Machine-learning estimates, not calculations

{"formula": "CrSi2-type TaGe2(10-10) on a cubic ZrN(100) substrate", "xc": "estimated r2SCAN+rVV10", "work of separation [J m⁻²]": 2.5}
{"formula": "hexagonal Na3Sb(0001) on a corundum-type Mg4Nb2O9(0001) substrate", "xc": "estimated r2SCAN+rVV10", "work of separation [J m⁻²]": 1.5}
{"formula": "Bi(0001) on a NaTaO3(010) substrate", "xc": "estimated r2SCAN+rVV10", "remark": "this method failed a lab check: a work of adhesion's change between two substrates", "work of separation [J m⁻²]": 0.3}
{"formula": "zircon TbVO4(100) on a monoclinic NdPO4(001) substrate", "xc": "estimated r2SCAN+rVV10", "work of separation [J m⁻²]": 1.3}
{"formula": "C49 HfGe2(010) on a hexagonal Dy(10-10) substrate", "xc": "estimated r2SCAN+rVV10", "work of separation [J m⁻²]": 3}
{"formula": "hexagonal AuSn(0001) on a trigonal SiTe2(01-11) substrate", "xc": "estimated r2SCAN+rVV10", "work of separation [J m⁻²]": 1.1}
{"formula": "β-Co(111) on a B2 YbIn(111) substrate", "xc": "estimated r2SCAN+rVV10", "work of separation [J m⁻²]": 2.6}
{"formula": "4H SiC(0001)B on a rhombohedral MoS2(0001) substrate", "xc": "estimated r2SCAN+rVV10", "work of separation [J m⁻²]": 0.6}
{"formula": "hexagonal Hf5Ge3(0001) on a cubic LaMg(100) substrate", "xc": "estimated r2SCAN+rVV10", "work of separation [J m⁻²]": 2.4}
{"formula": "AlB2-type ThNi2(10-10) on a hexagonal Re(0001) substrate", "xc": "estimated r2SCAN+rVV10", "work of separation [J m⁻²]": 4.2}
{"formula": "tetragonal Zr5Te4(110) on a hexagonal Nb2AlC(0001) substrate", "xc": "estimated r2SCAN+rVV10", "work of separation [J m⁻²]": 2.4}
{"formula": "monoclinic MoTe2(001) on a tetragonal MoO2(100) substrate", "xc": "estimated r2SCAN+rVV10", "work of separation [J m⁻²]": 0.3}
{"formula": "tetragonal TiGa3(101) on a body-centered cubic Li(100) substrate", "xc": "estimated r2SCAN+rVV10", "work of separation [J m⁻²]": 2.1}
{"formula": "I4/mcm Nb5Ge3(110) on Cmcm MgTi2O5(001)", "xc": "estimated r2SCAN+rVV10", "remark": "this method failed a lab check: work of separation", "work of separation [J m⁻²]": 2}
{"formula": "cubic SnTe(100) on an α-CaF2(111) substrate", "xc": "estimated r2SCAN+rVV10", "work of separation [J m⁻²]": 0.2}
{"formula": "cubic Ir(110) on a hexagonal LaCu2(10-11) substrate", "xc": "estimated r2SCAN+rVV10", "work of separation [J m⁻²]": 4.3}
{"formula": "P63/mmc Pt2Si3(0001) on Cmcm TiSi2(021)", "xc": "estimated r2SCAN+rVV10", "work of separation [J m⁻²]": 2.6}
{"formula": "Pmc21 ScAlN2(100) [wurtzite (11-20)] on Pnma TlF3(010)", "xc": "estimated r2SCAN+rVV10", "work of separation [J m⁻²]": 3.1}
{"formula": "tetragonal TaAs(103) on a trigonal MgO2H2(0001) substrate", "xc": "estimated r2SCAN+rVV10", "remark": "this method failed a lab check: work of separation", "work of separation [J m⁻²]": 0.4}
{"formula": "F-43m InP(100) on Amm2 BaTiO3(010)", "xc": "estimated r2SCAN+rVV10", "work of separation [J m⁻²]": 0.8}
{"formula": "monoclinic Pt6Si5(001) on a rhombohedral B6As(01-12) substrate", "xc": "estimated r2SCAN+rVV10", "remark": "this method failed a lab check: work of separation", "work of separation [J m⁻²]": 2.8}
{"formula": "P-3m1 Zr5Te6(11-20) on Fm-3m PbS(111)", "xc": "estimated r2SCAN+rVV10", "remark": "this method failed a lab check: work of separation", "work of separation [J m⁻²]": 0.8}
{"formula": "cubic ZnS(111)A on a rhombohedral RbPrSe2(0001) substrate", "xc": "estimated r2SCAN+rVV10", "work of separation [J m⁻²]": 0.2}
{"formula": "Fd-3m LaNi2(110) on P63/mmc Cd(0001)", "xc": "estimated r2SCAN+rVV10", "work of separation [J m⁻²]": 2}